A fitted model's guesses for known or invented materials (not calculations).

Q: What does ML-r2SCAN+rVV10 give for single-layer HfS$_2$ in contact with NbSe$_2$?
A: The unrelaxed work of separation is 0.26 J/m².

Q: What does ML-r2SCAN+rVV10 with HSE06 band edges give for cubic Cu$_3$NbS$_4$(110) with a spinel MgSc$_2$S$_4$(110) overlayer, fit 3?
A: The valence offset (film less substrate) is -0.82 eV.

Task: estimate the ML-HSE06 with spin–orbit coupling result for a Ga$_{0.3125}$In$_{0.6875}$As/GaAs heterostructure, strained to InP (001) (remark: this method failed a lab check).
Answer: electron barrier from the first layer into the second 0.32 eV

Q: What does ML-r2SCAN with HSE06's shift give for a-(SiO$_2$)$_{0.718}$(Ta$_2$O$_5$)$_{0.218}$(Al$_2$O$_3$)$_{0.064}$ (remark: a learned potential made the glass; this method failed a lab check)?
A: The estimated Tauc gap is 5.15 eV.